Neural-network predictions for possibly hypothetical materials (not simulated directly)

* CaMoO4 (space group I41/a): ML-r²SCAN, quasi-harmonic to first order mean linear thermal expansion coefficient at 300 K from r2SCAN 12.7 ×10⁻⁶ K⁻¹
* ScNiB3 (space group R-3m, rhombohedral): ML-r²SCAN, quasi-harmonic to first order mean linear thermal expansion coefficient at 300 K from r2SCAN 7.6 ×10⁻⁶ K⁻¹
* TaIr3 (space group Pm-3m): ML-r2SCAN average linear thermal expansion coefficient at 300 K 6.0 ×10⁻⁶ K⁻¹
* LaNbO4 (space group P21/c, monoclinic): ML-r2SCAN average linear thermal expansion coefficient at 300 K 8.6 ×10⁻⁶ K⁻¹
* CeMgZr3N6 (space group P21/m, monoclinic): ML-r²SCAN, quasi-harmonic to first order mean linear thermal expansion coefficient at 300 K from r2SCAN 8.8 ×10⁻⁶ K⁻¹
* Zn2SiO4 (space group Pnma, orthorhombic): ML-r²SCAN, quasi-harmonic to first order mean linear thermal expansion coefficient at 300 K from r2SCAN 2.4 ×10⁻⁶ K⁻¹
* Mg12Al2ZnGa4Ag5 (space group P4mm): ML-r2SCAN average linear thermal expansion coefficient at 300 K 20.8 ×10⁻⁶ K⁻¹
* Li3BaHoO4 (space group P42/m, tetragonal): ML-r²SCAN, quasi-harmonic to first order mean linear thermal expansion coefficient at 300 K from r2SCAN 15.1 ×10⁻⁶ K⁻¹
* HfAlGe (space group P-6m2, hexagonal): ML-r2SCAN average linear thermal expansion coefficient at 300 K 12.8 ×10⁻⁶ K⁻¹
* Ca3Nb2O8 (space group C2/m, monoclinic): ML-r2SCAN average linear thermal expansion coefficient at 300 K 8.7 ×10⁻⁶ K⁻¹
* Bi2TeS2 (space group Ibca, orthorhombic): ML-r²SCAN, quasi-harmonic to first order mean linear thermal expansion coefficient at 300 K from r2SCAN 16.2 ×10⁻⁶ K⁻¹
* PbCdO3 (space group R3c, rhombohedral): ML-r²SCAN, quasi-harmonic to first order mean linear thermal expansion coefficient at 300 K from r2SCAN 8.0 ×10⁻⁶ K⁻¹
* Y4IrAg3 (space group P4/mmm): ML-r2SCAN average linear thermal expansion coefficient at 300 K 12.7 ×10⁻⁶ K⁻¹
* Co2BC (space group Amm2, orthorhombic): ML-r²SCAN, quasi-harmonic to first order mean linear thermal expansion coefficient at 300 K from r2SCAN 7.2 ×10⁻⁶ K⁻¹
* La2MnCoSbAs (space group Cmmm, orthorhombic): ML-r²SCAN, quasi-harmonic to first order mean linear thermal expansion coefficient at 300 K from r2SCAN 12.0 ×10⁻⁶ K⁻¹
* CdThTeO6 (space group P-31c, trigonal): ML-r2SCAN average linear thermal expansion coefficient at 300 K 5.6 ×10⁻⁶ K⁻¹